Estimated by a model fitted to DFT

- germanium, Cu-H pair (Cuᵢ–Hᵢ): estimated hybrid DFT (HSE06) binding energy of the complex for (Cuᵢ-Hᵢ) (q = 0) from Cuᵢ (q = +1) + Hᵢ (q = -1) (positive if bound) 1 eV
- beta-silicon nitride, B-C pair (BSi–CSi): ML-estimated hybrid DFT (HSE06) binding energy of the complex for (B_Si-C_Si) (q = -3) from B_Si (q = -1) + C_Si (q = -2) (positive if bound) -0.6 eV
- alpha-quartz silica, vacancy-Na pair (V_Si–Naᵢ): estimated hybrid DFT (HSE06) binding energy of the complex for (V_Si-Naᵢ) (q = 0) from V_Si (q = -1) + Naᵢ (q = +1) (positive if bound) 2.47 eV
- gallium arsenide, Al-Ta pair (AlGa–TaGa): ML-hybrid DFT (HSE06) binding energy of the complex for (Al_Ga-Ta_Ga) (q = +1) from Al_Ga (q = 0) + Ta_Ga (q = +1) (positive if bound) 0 eV
- gallium nitride, S-Y pair (SN–YGa): estimated hybrid DFT (HSE06) binding energy of the complex for neutral defects (positive if bound) -0.15 eV
- 4H-silicon carbide, Cl-Sc pair (ClSi–ScSi): ML-predicted hybrid DFT (HSE06) binding energy of the complex for (Cl_Si-Sc_Si) (q = -2) from Cl_Si (q = -1) + Sc_Si (q = -1) (positive if bound) 0.31 eV
- monoclinic hafnium oxide (P2₁/c), Li-Sr pair (LiHf–SrHf): surrogate hybrid DFT (HSE06) binding energy of the complex for neutral defects (positive if bound) 1.71 eV
- 2H-WS2 (P63/mmc), Ti on W's site next to a vacancy of W: ML-predicted hybrid DFT (HSE06) binding energy of the complex for (Ti_W-V_W) (q = -3) from Ti_W (q = -2) + V_W (q = -1) (positive if bound) -0.23 eV
- aluminum nitride, Al-Hf pair (AlN–HfAl): estimated hybrid DFT (HSE06) binding energy of the complex for (Al_N-Hf_Al) (q = -2) from Al_N (q = -2) + Hf_Al (q = 0) (positive if bound) 1.52 eV
- α-alumina, In-Sn pair (InAl–SnAl): ML-predicted hybrid DFT (HSE06) binding energy of the complex for (In_Al-Sn_Al) (q = -1) from In_Al (q = 0) + Sn_Al (q = -1) (positive if bound) 0.24 eV
- rutile tin dioxide, N-Y pair (NO–YSn): ML-estimated hybrid DFT (HSE06) binding energy of the complex for neutral defects (positive if bound) 0.48 eV
- silicon, complex formed by the Co interstitial and the vanadium interstitial: ML-hybrid DFT (HSE06) binding energy of the complex for p-type limit, EF = Ev (positive if bound) -0.37 eV
- 2H-WSe2 (P63/mmc), C on Se's site next to Sn on W's site: ML-estimated hybrid DFT (HSE06) binding energy of the complex for (C_Se-Sn_W) (q = -2) from C_Se (q = -1) + Sn_W (q = -1) (positive if bound) 0.15 eV
- alpha-SnO (P4/nmm), Sn on O's site next to interstitial Na: surrogate hybrid DFT (HSE06) binding energy of the complex for neutral defects (positive if bound) 0.36 eV
- Cu2O (Pn-3m), La on Cu's site next to a vacancy of O: ML-predicted hybrid DFT (HSE06) binding energy of the complex for (La_Cu-V_O) (q = 0) from La_Cu (q = 0) + V_O (q = 0) (positive if bound) 0.55 eV
- BN (F-43m), Cl on N's site next to Mg on B's site: ML-predicted hybrid DFT (HSE06) binding energy of the complex for (Cl_N-Mg_B) (q = -1) from Cl_N (q = 0) + Mg_B (q = -1) (positive if bound) 1.01 eV
- monoclinic zirconia, P-Ta pair (PO–TaZr): estimated hybrid DFT (HSE06) binding energy of the complex for (P_O-Ta_Zr) (q = +6) from P_O (q = +5) + Ta_Zr (q = +1) (positive if bound) -0.68 eV
- cubic diamond (carbon), Al-K pair (Al_C–Kᵢ): estimated hybrid DFT (HSE06) binding energy of the complex for EF = Ev + Eg/2 (positive if bound) 1.25 eV
- magnesium oxide, Ga-Zr pair (GaMg–ZrMg): ML-hybrid DFT (HSE06) binding energy of the complex for (Ga_Mg-Zr_Mg) (q = +2) from Ga_Mg (q = +1) + Zr_Mg (q = +1) (positive if bound) -0.29 eV
- zinc oxide, La-S pair (LaZn–SO): surrogate hybrid DFT (HSE06) binding energy of the complex for (La_Zn-S_O) (q = +1) from La_Zn (q = +1) + S_O (q = 0) (positive if bound) -0.16 eV
- zinc-blende Si₀.₅Ge₀.₅, In-Sn pair (InSi–SnGe), compositionally ordered alloy: ML-estimated hybrid DFT (HSE06) binding energy of the complex for (In_Si-Sn_Ge) (q = -1) from In_Si (q = -1) + Sn_Ge (q = 0) (positive if bound) -0.08 eV
- bixbyite In2O3 (Ia-3), Al on In's site next to Mo on In's site: ML-predicted hybrid DFT (HSE06) binding energy of the complex for neutral defects (positive if bound) 0.01 eV
- rutile (titanium dioxide), Cl-F pair (Clᵢ–Fᵢ): surrogate hybrid DFT (HSE06) binding energy of the complex for (Clᵢ-Fᵢ) (q = -1) from Clᵢ (q = 0) + Fᵢ (q = -1) (positive if bound) 0.25 eV
- 2H-molybdenum disulfide, La-N pair (LaMo–NS): ML-hybrid DFT (HSE06) binding energy of the complex for (La_Mo-N_S) (q = -1) from La_Mo (q = -1) + N_S (q = 0) (positive if bound) 0.62 eV